# Machine-learning estimates for possibly hypothetical materials (not calculations)

Calculations on AuNaH₂(10-14) (R-3m, No. 166) with ML-r²SCAN+rVV10 yield an ionization energy of 4.77 eV.
Calculations on InP/Mg₀.₅₆₂₅Cd₀.₄₃₇₅Se grown on InP(001) with ML-HSE06+SOC (remark: this method failed a lab check) yield an electron barrier from the first layer into the second of 0.26 eV.
Calculations on AlRhLi₂O₄ (Pmna, No. 53) with ML-HSE06, on the structure from r²SCAN+U yield an electronic permittivity of 4.18.
With ML-r2SCAN meta-GGA, we obtain for the Ag host with Bi solute at T = 850 K a free energy of segregation to grain boundaries of -0.30 eV.
With ML-GW (G0W0@HSE06), we obtain for Cu3Ni4IrS8 (P2/m) an estimated band gap of 0.49 eV.
Calculations on In₀.₄₃Sn₀.₄₂Zn₀.₁₅O₁.₆₄ glass with ML-r2SCAN meta-GGA (remark: a learned potential made the glass) yield a static dielectric constant of 15.4.
With ML-r²SCAN+D3, we obtain for Ge₀.₂₁Sb₀.₀₈Te₀.₇₁ glass (remark: a learned potential made the glass) a formation energy of 0.06 eV/atom.
Calculations on Pd₉Ni₂MgSe₂ (P4/mmm, No. 123) with ML-r2SCAN meta-GGA yield a shear modulus of 45.4 GPa.
Calculations on the (101) facet of NbB₂ (niobium diboride) (Fddd, No. 70) with ML-DFT (PBEsol) yield a surface energy of 2.43 J/m².
Calculations on lithium on the calcium site in CaBaTe₂O₆ (Pnma, No. 62) (under the most favorable growth conditions for the defect) with ML-r²SCAN with HSE06 band edges (remark: further charges may be stable) yield a formation energy with Fermi level in mid gap of 0.26 eV.
With ML-HSE06 hybrid DFT, we obtain for Rb₅Cs₂H₄I₁₀Cl (P1, No. 1) an estimated band gap of 4.07 eV.
Calculations on Zr3Ti12MnGaCo3 (Pm-3) with ML-r2SCAN meta-GGA yield a bulk modulus of 123 GPa.
Calculations on amorphous Si40Al32Hf28 oxynitride with 7% N with ML-r²SCAN with HSE06's shift (remark: a learned potential made the glass; this method failed a lab check) yield an estimated Tauc gap of 5.38 eV.
With ML-r²SCAN+D3, we obtain for Ga₀.₃₅S₀.₆₅ glass (remark: a learned potential made the glass) an estimated gap without tail states of 2.24 eV.
Calculations on I-42d CuInSe2(110) on P63/mmc Sr(0001) with ML-r²SCAN+rVV10 (remark: this method failed a lab check) yield a work of separation of 1.81 J/m².
Calculations on an Ag₃Sb contact on CdS (10-10) with ML-r²SCAN with HSE06 band edges (remark: this method failed a lab check) yield an electron barrier of 0.42 eV.
Calculations on an amorphous SiO₂/HfO₂ stack with an oxide layer whose cations are 50% molybdenum and 50% cesium with ML-r2SCAN meta-GGA (remark: a learned potential made the glass; this method failed a lab check; the HfO2 is largely crystalline) yield a threshold shift of -1.289 V.
Calculations on amorphous Hf70Si13Sr11Zr6 oxide with ML-r²SCAN with HSE06's shift (remark: a learned potential made the glass; this method failed a lab check) yield an estimated Tauc gap of 5.57 eV.
With ML-HSE06 hybrid DFT, we obtain for Al₂Pd₄Ca₃ (C2/m, No. 12) an estimated band gap of 0.00 eV.
With an ML model of a dielectric-dependent hybrid+SOC, we obtain for La₀.₅Y₀.₅Al₀.₇₅Sc₀.₂₅O₃/SrSnO₃ grown on SrSnO₃(001) (remark: this method failed a lab check) a hole barrier from the first layer into the second of 0.61 eV.
With ML-r2SCAN meta-GGA, we obtain for an amorphous SiO₂/HfO₂ stack with an oxide layer whose cations are 75% tin and 25% niobium (remark: a learned potential made the glass; this method failed a lab check; the HfO2 is largely crystalline) a threshold shift of -0.092 V.
With ML-r2SCAN meta-GGA, we obtain for MgK₄P₂(0001) (R-3m, No. 166) an ionization energy of 2.44 eV.
Calculations on AlInP₂ (100) [zincblende (110)] covered by TiW (111) [bcc (111)] with ML-r²SCAN+rVV10 (remark: this method failed a lab check) yield a work of separation of 3.26 J/m².
With ML-HSE06+SOC, we obtain for Al₀.₀₆₂₅Ga₀.₉₃₇₅As₀.₅₆₂₅Sb₀.₄₃₇₅/AlAs grown on InP(001) (remark: this method failed a lab check) a hole barrier from the first layer into the second of 0.78 eV.
Calculations on ZnBa₂O₂I₂ (C2/m, No. 12) with ML-r²SCAN+rVV10 yield a formation energy of -2.25 eV per atom.
Calculations on the Zr (0001)/single-layer HfSe₂ contact with ML-r²SCAN+rVV10 with HSE06 band edges (remark: this method failed a lab check) yield an electron barrier of 0.23 eV.
With ML-HSE06+D3, we obtain for PbSnSe₄ (P42₁2, No. 90) (remark: without LO-TO splitting) a highest zone-center phonon of 233 cm⁻¹.
With ML-r2SCAN meta-GGA, we obtain for Rh₄Pt₄Fe₂Al₁₂Sr (R3m, No. 160) a plasma frequency of 2.87 eV.
Calculations on BaB₂S₄ (R-3c, No. 167) with ML-r2SCAN meta-GGA yield an electronic permittivity by r2SCAN of 4.08.
Calculations on W₅La₇ (P4/mmm, No. 123) with ML-r2SCAN meta-GGA yield a phonon-limited resistivity at 300 K of 133 μΩ cm.
With ML-HSE06 hybrid DFT, we obtain for TcVCaNaO₆ (C2/c, No. 15) an estimated band gap of 1.71 eV.
With ML-r2SCAN meta-GGA, we obtain for Au₂Ru₆HfYLa₆(010) (Cm, No. 8) an adsorption energy of H by r2SCAN of -0.97 eV.